Estimated by a model fitted to DFT

crystal & method & remark & work of separation [J/m²] \\
\hline
P63/mmc Ru2B3(10-10) on P63/mmc AgAlO2(10-10) & ML-estimated r2SCAN+rVV10 & this method failed a lab check: work of separation & 2.59 \\
Pd$_{2}$B(010) (Pnnm)/Mo$_{2}$C(111) (Pbcn) & ML-estimated r2SCAN+rVV10 & - & 3.57 \\
K$_{2}$S(111) (Fm$\bar{3}$m)/ZrO$_{2}$(100) (P4$_{2}$/nmc) & ML-estimated r2SCAN+rVV10 & - & 0.47 \\
ScGe$_{2}$(010) (Cmcm)/ErAs(100) (Fm$\bar{3}$m) & ML-estimated r2SCAN+rVV10 & - & 1.48 \\
GaSb(111)A (F$\bar{4}$3m)/ZnTiO$_{3}$(0001) (R$\bar{3}$) & ML-estimated r2SCAN+rVV10 & - & 0.83 \\
TiTc(110) (Pm$\bar{3}$m)/TaAs(103) (I4$_{1}$md) & ML-estimated r2SCAN+rVV10 & - & 3.74 \\
TiC(100) (Fm$\bar{3}$m)/Nb$_{2}$C(201) (Pnma) & ML-estimated r2SCAN+rVV10 & - & 3.78 \\
LaRu$_{2}$(111) (Fd$\bar{3}$m)/SrSb$_{2}$O$_{6}$(11$\bar{2}$0) (P$\bar{3}$1m) & ML-estimated r2SCAN+rVV10 & this method failed a lab check: work of separation & 3.07 \\
Pm-3n V3Ge(110) on Fm-3m Co2MnGe(110) & ML-estimated r2SCAN+rVV10 & - & 5.05 \\
NbN(10$\bar{1}$0) (P$\bar{6}$m2)/Mo$_{3}$B$_{2}$(201) (P4/mbm) & ML-estimated r2SCAN+rVV10 & - & 3.27 \\
Co$_{2}$MnSi(111) (Fm$\bar{3}$m)/CuGaSe$_{2}$(110) (I$\bar{4}$2d) & ML-estimated r2SCAN+rVV10 & this method failed a lab check: work of separation & 2.12 \\
Nb$_{5}$Se$_{4}$(100) on top of potassium hexachloroplatinate (100) & ML-estimated r2SCAN+rVV10 & this method failed a lab check: work of separation & 0.22 \\